Estimates, from a fitted model

# ML-estimated band gap [eV]; ML-estimated ε_0; ML-estimated Debye characteristic temperature [K]
InKS6Si2: 3.1 10 247
BBrO4: 4.9 5.5 313
AgHg2InTe4 (space group I-42m, no. 121): 0.17 17 146
Lu0.19Dy0.81VO4: 3.7 11 414
Cs0.1K0.9AlSe3: 2.3 9 174
Zr0.43Ga0.57O1.9091: 4.7 18 583
SiTe2P2Se5: 1.6 9 149
BeGeSb2 (space group I-42d, no. 122): 0.68 14 310
H6N3O4PPd2S (space group Cc, no. 9): 2.3 5.6 296
KSbSe3Sr: 1.7 15 173
O3Sr5: 1.0 11 232
CaC0.95Sn0.05O3 (space group Pnma): 6.2 9 487
Pr2InCuSe5: 1.4 20 231
Ti0.02Sn0.98O2: 3.9 13 555
K0.9Na0.1ZnF3: 7.5 9 430
KGdSe2 (space group R-3m): 3.1 12 226
Ba2Sm0.75Nd0.25TaO6: 4.4 37 372
Cs0.08Rb1.92Sb2Ge3S10: 2.4 16 200
P0.62As0.38 (space group Cmce): 0.19 15 254
Cd2SeTe0.99S0.01 (space group I-42d): 1.4 10 170
Cu0.92Fe0.08CrO2: 3.1 10 458
Ba3CuO6Pt: 1.6 14 299
As2Be2Sr (space group P-3m1, no. 164): 1.4 13 400
SbGdO4: 4.3 13 407
PbTi0.6Ge0.4O3: 3.7 260 296
ZnInAsSe: 1.2 12 250
N7Sb2Sm2: 1.9 20 387
AuCuTe4 (space group P21/m, no. 11): 0.11 29 190
CsCu0.4Tl0.6PtS3: 1.3 10 166
Ca2O3: 4.8 10 560
NaO12Se2Ta3: 4.1 26 327
BaCr2O7Y2: 2.8 17 511